At the ML-HSE06 level, MoZr3Be3N8 (R-3m) shows an estimated E_gap of 1.2 eV.
At the ML-r2SCAN level, Ag2Zn4Ba3S (P-3m1) shows a ΔH_f of -0.6 eV atom⁻¹.
According to ML-r2SCAN, TiPdGe on CdS(10-10) has an interfacial energy γ of 0.3 J m-2.
According to ML-r2SCAN, NiRh2In (Fm-3m) has an estimated E_gap of 0.0 eV.
At the ML-r2SCAN+rVV10 with HSE06 band edges level, ZnTiO3(10−14) with a Rh(001) overlayer shows an n-SBH of 1.8 eV.
According to an ML model of a dielectric-dependent hybrid + SOC, β-Al0.25In0.5Ga1.25O3/β-In0.5Ga1.5O3 on β-Al1.25In0.5Ga0.25O3(001) (remark: this method failed a lab check) has a valence band offset E_v(first layer) − E_v(second layer) of 0.1 eV.
At the ML-r2SCAN level, the (111) surface of La5Cu4Al (P4/mmm) shows a surface energy of 0.9 J m-2.
According to ML-r2SCAN, W12Se7 (P2/c) has an estimated E_gap of 0.0 eV.
At the ML-r2SCAN with HSE06's shift level, amorphous AsTeS (atomic ratio As:Te:S = 2:46:52) (remark: a learned potential made the glass; this method failed a lab check) shows an estimated Tauc-plot optical bandgap of 0.8 eV.
According to an ML model of a dielectric-dependent hybrid + SOC, the BaTiO3/LaAlxY1−xO3 (x = 0.75) heterojunction, coherently strained to (001)-oriented KTaO3 (remark: this method failed a lab check) has a valence band offset E_v(first layer) − E_v(second layer) of 0.2 eV.
According to ML-r2SCAN+rVV10, amorphous GeTeSe (atomic ratio Ge:Te:Se = 18:60:22) (remark: a learned potential made the glass) has a material density of 5.2 g/cm^3.
At the ML-r2SCAN+rVV10 level, amorphous PbInS (atomic ratio Pb:In:S = 83:8:9) (remark: a learned potential made the glass) shows a material density of 7.9 g/cm^3.